# Learned estimates of DFT results for known or invented materials (not first-principles results)

compound & symmetry & method & remark & estimated band-gap energy [eV] \\
\hline
Ni$_{6}$Mg$_{5}$Hf$_{6}$Te$_{2}$As$_{10}$ & #5 & ML-HSE06 & - & 0.60 \\
SnInZnCa$_{3}$O$_{6}$ & #188 & ML-HSE06 & - & 0.00 \\
CaSr$_{2}$BaSe$_{4}$ & #166 & ML-HSE06 & - & 2.87 \\
C$_{12}$Ni$_{10}$CuN$_{2}$O$_{6}$ & #9 & ML-HSE06 & - & 0.70 \\
CsGdHPO$_{4}$F$_{2}$ & #20 & ML-HSE06 & - & 7.22 \\
Fe$_{3}$Sr$_{5}$O$_{12}$F & #176 & ML-HSE06 & - & 2.06 \\
Cu$_{2}$TlHoSiSe$_{5}$ & #2 & ML-HSE06 & 4f levels left out & 2.16 \\
Au$_{2}$Tl$_{9}$TiBa$_{3}$O$_{6}$F$_{3}$ & #8 & ML-HSE06 & - & 0.86 \\
Ag$_{2}$Ni$_{2}$AlSc & #225 & ML-HSE06 & - & 0.00 \\
Cs10Cd7Hg3As10 & C222 & ML-HSE06 & - & 1.00 \\
LaCsO$_{2}$ & #194 & ML-HSE06 & - & 4.19 \\
Bi$_{4}$CuAc$_{2}$Zr & #122 & ML-HSE06 & - & 0.00 \\
ScLiS$_{2}$ & #156 & ML-HSE06 & - & 2.90 \\
Bi$_{2}$CoO$_{3}$F$_{2}$ & #2 & ML-HSE06 & - & 3.36 \\
PrZr3F15 & R3m & ML-HSE06 & 4f levels left out & 8.28 \\
B$_{4}$As$_{2}$S$_{3}$ & #62 & ML-HSE06+D3 & - & 2.12 \\
C$_{30}$H$_{30}$Er$_{2}$Te$_{2}$S$_{16}$ & #2 & ML-HSE06 & 4f levels left out & 1.73 \\
GaFeBa$_{2}$O$_{6}$ & #123 & ML-HSE06 & - & 0.00 \\
C$_{24}$H$_{40}$FeN$_{2}$O$_{4}$ & #2 & ML-HSE06 & - & 4.24 \\
MgZn2Fe3O6 & P42/m & ML-evGW0 & - & 1.75 \\
CdSc$_{2}$Si$_{4}$S$_{10}$ & #3 & ML-GW (G0W0@r²SCAN) & - & 2.60 \\
Y$_{2}$OCl$_{3}$ & #12 & ML-HSE06 & - & 1.66 \\
InYSr$_{2}$O$_{5}$ & #164 & ML-HSE06 & - & 3.57 \\
LaFeSe2S & Pnma & ML-HSE06+D3 & - & 1.02 \\
BiF$_{4}$ & #2 & ML-DD-RSH-CAM with spin-orbit coupling & - & 5.52 \\
Al$_{3}$Sc$_{2}$La$_{3}$O$_{12}$ & #230 & ML-HSE06 & - & 5.50 \\
TiCa$_{6}$Si$_{5}$O$_{18}$ & #5 & ML-HSE06 & - & 5.54 \\
TiAuCsSe$_{3}$ & #12 & ML-HSE06 & - & 1.45 \\
Ir$_{2}$Mg$_{2}$DyLa$_{4}$NO$_{16}$ & #14 & ML-HSE06 & 4f levels left out & 1.53 \\
SnB$_{4}$Sb$_{3}$H$_{32}$C$_{4}$ & #2 & ML-HSE06 & - & 4.04 \\
CePb2Br2Cl6 & P2/m & ML-HSE06 & - & 2.01 \\
PaSr$_{2}$Cs$_{3}$Te$_{6}$ & #12 & ML-HSE06 & - & 2.23 \\